ML-DFT-r2SCAN predicts that a (01-1) slab of Zr3WC4 [P-1] has a workfunction of 3.42 eV.
an ML model of a dielectric-dependent hybrid with spin–orbit coupling predicts that the junction between KTa0.25Nb0.75O3 and KTaO3, (001) orientation, at the in-plane lattice constant of LaScO3 (remark: this method failed a lab check) has a valence band discontinuity ΔEv (positive if higher in KTa0.25Nb0.75O3) of 0.17 eV.